Machine-learning estimates, not calculations

Within ML-predicted HSE, a pair made of a beryllium-for-boron substitution and lithium in an interstitial position (Be(B)–Li(i)) in c-boron nitride is found to have a binding energy of the complex for neutral defects (> 0 is attractive) of 6.94 eV.
A pair made of a gallium monovacancy and sodium in an interstitial position (V(Ga)–Na(i)) in gallium nitride (GaN) was studied in surrogate HSE, where its binding energy of the complex for neutral defects (> 0 is attractive) equals 3.5 eV.
Within ML-HSE, Al on Ca's site next to interstitial O in CaF2 (space group Fm-3m) is found to have a binding energy of the complex for neutral defects (> 0 is attractive) of 5.44 eV.
Within ML-predicted HSE, a pair made of a scandium-for-indium substitution and a selenium-for-phosphorus substitution (ScIn–SeP) in indium phosphide (InP) is found to have a binding energy of the complex for neutral defects (> 0 is attractive) of 0.07 eV.
Within ML-HSE, Cu on Si's site next to Ti on Si's site in 4H-SiC (space group P63mc) is found to have a binding energy of the complex for Cu(Si)⁻³ + Ti(Si)⁰ → (Cu(Si)-Ti(Si))⁻³ (> 0 is attractive) of 0.24 eV.
A pair made of an oxygen-for-arsenic substitution and an aluminum monovacancy (OAs–VAl) in aluminum arsenide (AlAs) was studied in ML-HSE, where its binding energy of the complex for O(As)⁺¹ + V(Al)⁻² → (O(As)-V(Al))⁻¹ (> 0 is attractive) equals 2.07 eV.
Within estimated HSE, a pair made of lithium in an interstitial position and nickel in an interstitial position (Li(i)–Ni(i)) in rutile germania (space group P4_2/mnm) is found to have a binding energy of the complex for Li(i)⁺¹ + Ni(i)⁰ → (Li(i)-Ni(i))⁺¹ (> 0 is attractive) of 0.3 eV.
Within surrogate HSE, a pair made of a gallium-for-aluminum substitution and hydrogen in an interstitial position (Ga(Al)–H(i)) in aluminum nitride (AlN) is found to have a binding energy of the complex for Ga(Al)⁰ + H(i)⁺¹ → (Ga(Al)-H(i))⁺¹ (> 0 is attractive) of 0.16 eV.